| crystal | symmetry | theory | result |
|---|---|---|---|
| O19Sb6Th2 | P63/mcm | ML-r²SCAN with spin–orbit coupling | k-linear spin-splitting coefficient of the valence band 0.000 eV Å |
| Ti4NbAl | Cmcm | ML-DFT-r2SCAN | incompressibility K 120 GPa |
| La4NbS8 | R-3m | ML-DFT-r2SCAN | Fermi-level density of states 0.16 per eV per atom |
| Ir2LiTe4 | P1 | ML-r²SCAN+rVV10 | interband ε2 at 5 eV 9 |